# Properties predicted by machine learning for materials that may not exist

C₉H₁₀O₃ (space group P4₂/m) by ML-r2SCAN+rVV10 => me* 5 m_0
Bi₃In on top of a-HfSiO₄, interfacial oxygen 7 nm⁻² by ML-r²SCAN (remark: a learned potential made the glass; this method failed a lab check) => effective work function 5.0 eV
ScNaCs₂F₆ (space group Fm-3m), O_F defect, at the chemical potential limit most favorable to the defect by ML-r2SCAN with HSE06 band edges (remark: further charges may be stable) => defect formation energy at mid-gap 1.4 eV
Sc2AlN3 (space group Cmc21), (100) surface, from the bulk band edges by ML-HSE => valence band maximum below the vacuum level 4.3 eV
Mg₂SeTe (space group R-3m), neutral Va_Mg defect, Mg-rich by ML-r²SCAN => ΔEf 3.2 eV
Cd₂HgSe₃ (space group Fdd2) by ML-r2SCAN+D4 => shear modulus G 14 GPa
La₅GeSb₄Pd₁₀ (space group P2₁/c) by ML-r²SCAN => bulk modulus K 99 GPa
amorphous Sb11Si16S39In34 by ML-r2SCAN+rVV10 (remark: a learned potential made the glass) => formation energy per atom (E_form) -0.4 eV per atom
amorphous Si76Sc24 oxide by ML-r²SCAN (remark: a learned potential made the glass) => estimated Eg (with band tails) 4.4 eV
Pt(001)/LaPO₄(001) (monazite structure) interface by ML-r2SCAN+rVV10 (remark: this method failed a lab check) => ideal work of separation (W_sep) 0.9 J/m^2
Na₂Si₂SnSe₂O₁₃ (space group P-1) by ML-HSE => static dielectric constant κ 8
Cu2MgSiS4 (space group Cc) by ML-GW (G0W0 from r2SCAN) => estimated energy gap 2.7 eV
PtSe₂ monolayer on a Nb₂CS₂ electrode by ML-r2SCAN+rVV10 => unrelaxed work of separation W_sep 0.3 J/m^2
VMoAsO8 (space group Cm) by ML-r²SCAN => shear modulus G 41 GPa
Zn₂Sc₉MgC₂N (space group R-3m), single Mg ↔ Sc site swap, charge: 0 by ML-r²SCAN => energy required to interchange two atoms on nearby lattice sites 1.1 eV
AgCe₃SiS₇ (space group P6₃), temperature: 300 by ML-r²SCAN => lattice contribution to the thermal conductivity at 300 K (directional average, single isotope per element, r2SCAN + BTE) 1.9 W/m·K
CrAuSe₂ (space group R-3m) by ML-PBEsol+U => high-frequency dielectric constant 11
Co₂SiNi₂AgC₂ (space group P2₁/m) by ML-r²SCAN => bulk modulus K 201 GPa
NiO(100) [Fm-3m]/PbZrO₃(100) [Pbam], coincidence cell 2 by ML-r2SCAN+rVV10 (remark: this method failed a lab check) => separation work 0.7 J/m^2
Bi₂BeO₄ (space group R-3) by ML-r²SCAN => static dielectric constant κ 16
PdRhSr₆ (space group Amm2) by ML-r2SCAN+rVV10 => shear modulus G 11 GPa
TcNb₂ (space group I4/mmm) by ML-r²SCAN => ρ(300 K) 6 uOhm cm
Gd₂O (space group Pn-3m), Gd vacancy migration, ion charge: 1, path: the easiest by ML-r2SCAN on a learned potential's paths => activation barrier for hopping 1.0 eV
ZnO(0001)/Yb interface by ML-r2SCAN with HSE06 band edges (remark: this method failed a lab check) => electron Schottky barrier -0.1 eV
Sc10Ge12Pd2Au11 (space group Ccce) by ML-r²SCAN => estimated energy gap 0.0 eV
CaCuAs (space group P63/mmc), Mn on Ca's site by ML-HSE (remark: further charges may be stable) => (-1/0) acceptor level above the valence band 0.4 eV
Cd₄Ag₁₁O₁₆ (space group P-1), neutral Va_O defect, O-rich by ML-r²SCAN => ΔEf 0.5 eV
Ge₇Si (space group Pm), temperature: 300 by ML-r²SCAN => lattice contribution to the thermal conductivity at 300 K (directional average, single isotope per element, r2SCAN + BTE) 41 W/m·K
Na2NiCl4 (space group P4/ncc), (101) surface, from the bulk band edges by ML-HSE => valence band maximum below the vacuum level 7.7 eV
Mg₄CsAs₃ (001) (space group P4/mmm) by ML-r²SCAN => valence band maximum below the vacuum level 2.3 eV
amorphous SiO₂/HfO₂ interface modified by an oxide layer of 50 at.% Sn and 50 at.% Sr on a cation basis by ML-r²SCAN (remark: a learned potential made the glass; this method failed a lab check; the HfO2 is largely crystalline) => threshold-voltage change (ΔVTH) -0.63 V
HfSiS(001) [P4/nmm]/SrTiO₃(100) [Pm-3m] by ML-r2SCAN+rVV10 (remark: this method failed a lab check) => separation work 0.5 J/m^2